# Learned estimates of DFT results for materials that may not exist (not calculations)

Zr2GeO3 [No. 189] | ML-r²SCAN | ΔHf -2.71 eV/atom
GaGe9 [I-4], (001) surface | ML-r²SCAN | specific surface energy 0.96 J m⁻²
Si-terminated Mo5Si3(110) with a CuAu(101) overlayer | ML-r2SCAN+rVV10 (remark: this method failed a lab check) | work of separation (WoS) 2.60 J m⁻²
BiBa4O(AlO3)3 [No. 8] | ML-r2SCAN+rVV10 | estimated band gap 3.50 eV
Th3Zn3Pt2Au2F30 [No. 166] | ML-r²SCAN | valence-band hole effective mass 20.9 m_0
AgMg2AlTe4 [I-42m], Si on Te's site | an ML model of the study of a defect (r2SCAN+rVV10, against HSE06's band edges, with one trapped carrier's self-interaction removed) (remark: further charges may be stable) | E_f(defect) at EF = (EV + EC)/2 for the most favorable chemical potentials 2.95 eV
amorphous Al75La22Zr3 oxynitride with 7% N | ML-r²SCAN (remark: a learned potential made the glass) | static dielectric constant 13.0
Pd5Sn7 [No. 107], (103) slab | ML-r²SCAN | electron work function 4.39 eV